Machine-learning estimates, not calculations

## Si-I, Pd_Si–N_Si
ML-estimated HSE06 results
binding energy of the complex for Fermi energy at the valence band edge (positive = bound): 1.09 eV

## 2H-MoS2 (P63/mmc, No. 194), S_i–Ga_Mo
ML-estimated HSE06 results
binding energy of the complex for (Ga_Mo–S_i)^{+1} formed from Ga_Mo^{-1} + S_i^{+2} (positive = bound): 1.89 eV

## ZrSiO4 (I41/amd, No. 141), Cu_i–V_Si
ML-predicted HSE06 results
binding energy of the complex for (V_Si–Cu_i)^{-2} formed from V_Si^{-3} + Cu_i^{+1} (positive = bound): 4.36 eV

## wurtzite GaN (P63mc), Be on Ga's site next to Si on N's site
ML-predicted HSE06 results
remark: shallow levels aren't counted
transition level ε(0/-1) measured down from the CBM: 1.45 eV